Estimates for ideal, clean interfaces

tetragonal CuMnAs(001)/A15 Nb₃Au(111) junction; estimated r2SCAN+rVV10; ideal work of separation: 3.61 J m⁻²
Fdd2 Y3Ge5(001) on I41/amd TiO2(112); estimated r2SCAN+rVV10 (remark: this method failed a lab check: work of separation); ideal work of separation: 0.95 J m⁻²
CsCl-type ThTe(110)/orthorhombic Bi₂TeO₆(010) junction; estimated r2SCAN+rVV10 (remark: this method failed a lab check: work of separation); ideal work of separation: 4.58 J m⁻²
hexagonal SrPd₅(0001)/rock-salt LaBi(100) junction; estimated r2SCAN+rVV10; ideal work of separation: 2.46 J m⁻²
Fd-3m Ge(110) on F-43m TiPtGe(110); estimated r2SCAN+rVV10; ideal work of separation: 3.02 J m⁻²
hexagonal NiSb(101̄0)/L12 ScRh₃(100) junction; estimated r2SCAN+rVV10; ideal work of separation: 2.79 J m⁻²
Fd-3m Lu2Ti2O7(110) on R-3m BaGeF6(01-12); estimated r2SCAN+rVV10; ideal work of separation: 0.76 J m⁻²
Chevrel-phase Mo₃Te₄(101̄1)/fcc Pb(111) junction; estimated r2SCAN+rVV10; ideal work of separation: 0.76 J m⁻²
K(110) on HfO2(001) (baddeleyite structure); estimated r2SCAN+rVV10 (remark: this method failed a lab check: a work of adhesion's change between two substrates); ideal work of separation: 0.81 J m⁻²
MoSi2-type TaNi₂(001)/trigonal MgCl₂(0001) junction; estimated r2SCAN+rVV10 (remark: this method failed a lab check: work of separation); ideal work of separation: 0.4 J m⁻²
hexagonal Ta₄AlC₃(0001)/L12 NbRh₃(111) junction; estimated r2SCAN+rVV10; ideal work of separation: 5.38 J m⁻²
Cmcm BaPd(010) on Fd-3m LiGa(111); estimated r2SCAN+rVV10; ideal work of separation: 0.89 J m⁻²